At the ML-r2SCAN level, Cu11Mo3O22 in P4_2nm, no. 102 shows a vibrational free energy at 200 K of 53.7 meV/atom.